formula	space group	method	stiffness coefficient c$_{66}$ [GPa]
Y8ZrGa2	C2/m	ML-r²SCAN	32.1
Mg-Ni-Al compound MgNiAl$_{5}$	P4/mmm, #123	ML-r²SCAN	34.8
Ba2Bi2B3Se	C2/m	ML-r2SCAN+rVV10	20.8
Mg-Pt-Al compound MgPt$_{2}$Al$_{2}$	P4/mbm, #127	ML-r²SCAN	61.9
B14H14Cu2Cl2N4	P-1	ML-r2SCAN+rVV10	8.3
silver magnesium tin oxide (Ag$_{2}$MgSnO$_{4}$)	I-4, #82	ML-r²SCAN	21.6
La-Pt-In compound LaPtIn$_{6}$	P4/mmm, #123	ML-r²SCAN	27.2
Ga$_{2}$S$_{3}$ (gallium(III) sulfide)	Cmc2$_{1}$, #36	ML-r2SCAN+rVV10	14.2